These calculated values have been blurred a little, so none is exact

formula; space group; system; theory; remark; result
monoclinic hafnium dioxide; P2_1/c, #14; indium incorporated on the hafnium sublattice next to fluorine at an interstitial site; approximate HSE06; "In_Hf–F_i(0) can rearrange into a lower defect; the host may rearrange around In_Hf–F_i(0); In_Hf–F_i can rearrange into a lower defect; the host may rearrange around F_i(0); F_i can rearrange into a lower defect"; pair binding energy (positive means attraction) for neutral defects 1.67 eV
α-quartz silicon dioxide; -; magnesium incorporated on the silicon sublattice next to potassium at an interstitial site; approximate HSE06; the host may rearrange around Mg_Si(0); pair binding energy (positive means attraction) for neutral defects 6.7 eV
hexagonal gallium(III) nitride; -; boron incorporated on the gallium sublattice next to fluorine at an interstitial site; approximate HSE06; "B_Ga–F_i(+1) can rearrange into a lower defect; B_Ga–F_i can rearrange into a lower defect; the host may rearrange around B_Ga–F_i(+1)"; E(+/0) - E_VBM 0.9 eV
ordered Hf0.5Zr0.5O2; Pc, #7; yttrium incorporated on the hafnium sublattice next to yttrium incorporated on the zirconium sublattice, long-range-ordered alloy; approximate HSE06; "the host may rearrange around Y_Hf–Y_Zr(+2); the host may rearrange around Y_Hf–Y_Zr(+1)"; E_CBM - E(2+/+) 4.74 eV
SiC; F-43m; Cl migration by the interstitial mechanism, 3C, charge +1; approximate HSE06; -; energy barrier for three-dimensional migration 1.54 eV